Machine-learning estimates, not calculations

Formula & Case & Method & Remark & Result \\
\hline
monoclinic HfO2 & Fe-on-Hf substitution paired with an interstitial Na atom at nearest-neighbour distance & ML-HSE06 & shallow levels aren't counted & position of the 0/-1 level above the VBM 2.99 eV \\
3C-SiC & Ge on Si's site next to Ru on Si's site & ML-predicted HSE06 & - & defect-pair binding energy for Ge_Si(0) + Ru_Si(+2) → Ge_Si–Ru_Si(+2) -0.05 eV \\